Machine-learning estimates, not calculations

surrogate HSE06 predicts that fluorine incorporated on the oxygen sublattice neighboring phosphorus incorporated on the magnesium sublattice in rock-salt MgO has a complex binding energy ((F_O-P_Mg)^+4 from F_O^+1 + P_Mg^+3, > 0 is attractive) of -0.95 eV. ML-predicted HSE06 predicts that a substitutional palladium dopant neighboring a substitutional tellurium dopant in Si-I (remark: shallow levels aren't counted) has a (0/+1) level relative to the valence band maximum of 0.69 eV. ML-HSE06 predicts that calcium incorporated on the tin sublattice neighboring tantalum incorporated on the tin sublattice in rutile SnO2 has a complex binding energy (neutral pair from neutral constituents, > 0 is attractive) of 2.95 eV. surrogate r2SCAN gives Al migration by the interstitial mechanism in InGaAs2 [P-4m2] (ordered zinc-blende, charge +1) a migration barrier of 0.95 eV. ML-r2SCAN gives V_Zn-mediated Zr_Zn diffusion in zinc-blende ZnTe [F-43m] (q=-2) a migration barrier of 1.54 eV. estimated HSE06 gives iron incorporated on the hafnium sublattice neighboring phosphorus incorporated on the hafnium sublattice in hafnon (HfSiO4) (remark: shallow levels aren't counted) a (+1/+2) level relative to the valence band maximum of 0.5 eV. estimated HSE06 gives In on Ga's site next to Mn on Ga's site in β-Ga2O3 [C2/m] a complex binding energy (neutral pair from neutral constituents, > 0 is attractive) of 0.04 eV. estimated HSE06 gives germanium incorporated on the zirconium sublattice neighboring magnesium incorporated on the zirconium sublattice in zircon (ZrSiO4) a complex binding energy ((Ge_Zr-Mg_Zr)^0 from Ge_Zr^0 + Mg_Zr^0, > 0 is attractive) of 0.41 eV. estimated HSE06 predicts that Mo_i diffusion in zinc-blende AlAs [F-43m] (q=+1) has a migration barrier of 1.66 eV. surrogate HSE06 predicts that an interstitial cobalt atom neighboring an interstitial manganese atom in 4H-SiC has a complex binding energy (E_F at the CBM, > 0 is attractive) of 1.01 eV. ML-HSE06 predicts that chlorine incorporated on the nitrogen sublattice neighboring an aluminum vacancy in 2H-AlN (remark: shallow levels aren't counted) has a (−2/−1) level relative to the valence band maximum of 5.46 eV. estimated HSE06 predicts that H_i diffusion in tetragonal SnO [P4/nmm] (q=-1) has a migration barrier of 0.57 eV. ML-predicted HSE06 predicts that Al on Ca's site next to interstitial Li in CaF2 [Fm-3m] (remark: shallow levels aren't counted) has a (0/+2) level relative to the valence band maximum of 7.82 eV. surrogate HSE06 predicts that Ti migration by the interstitial mechanism in ZrO2 [P42/nmc] (tetragonal, charge 0) has a migration barrier of 2.13 eV. ML-predicted HSE06 predicts that indium incorporated on the beryllium sublattice neighboring potassium incorporated on the beryllium sublattice in wurtzite BeO has a complex binding energy ((In_Be-K_Be)^+1 from In_Be^+1 + K_Be^0, > 0 is attractive) of 0.41 eV. estimated HSE06 predicts that an interstitial cobalt atom neighboring an interstitial fluorine atom in diamond-cubic Ge [Fd-3m] has a complex binding energy (E_F at the VBM, > 0 is attractive) of 0.28 eV. surrogate HSE06 gives phosphorus incorporated on the oxygen sublattice neighboring titanium incorporated on the hafnium sublattice in ferroelectric orthorhombic HfO2 (remark: shallow levels aren't counted) a (+1/+3) level relative to the valence band maximum of 2.64 eV. estimated HSE06 predicts that Ag on In's site next to Ga on Zn's site in InGaZnO4 [P2/m] (an ordered alloy) has a complex binding energy (neutral pair from neutral constituents, > 0 is attractive) of 2.64 eV. surrogate HSE06 gives chlorine incorporated on the oxygen sublattice neighboring chlorine incorporated on the oxygen sublattice in cubic Y2O3 a complex binding energy ((Cl_O-Cl_O)^-2 from Cl_O^-1 + Cl_O^-1, > 0 is attractive) of 0.12 eV. ML-estimated HSE06 gives boron incorporated on the gallium sublattice neighboring boron incorporated on the gallium sublattice in wurtzite GaN [P6_3mc] (remark: shallow levels aren't counted) a (0/+1) level relative to the valence band maximum of 0.6 eV. surrogate HSE06 gives gallium incorporated on the oxygen sublattice neighboring nitrogen incorporated on the oxygen sublattice in B4 ZnO (remark: shallow levels aren't counted) a (−2/0) level relative to the valence band maximum of 2.53 eV. estimated HSE06 predicts that P on Si's site next to interstitial C in α-quartz SiO2 [P3221] has a complex binding energy (E_F at the CBM, > 0 is attractive) of 0.14 eV. estimated HSE06 predicts that iodine incorporated on the oxygen sublattice neighboring interstitial oxygen in bixbyite In2O3 [Ia-3] (remark: shallow levels aren't counted) has a (+1/+2) level relative to the valence band maximum of 0.62 eV. surrogate HSE06 predicts that fluorine incorporated on the arsenic sublattice neighboring oxygen incorporated on the arsenic sublattice in zinc-blende GaAs has a complex binding energy ((F_As-O_As)^+1 from F_As^0 + O_As^+1, > 0 is attractive) of 1.06 eV.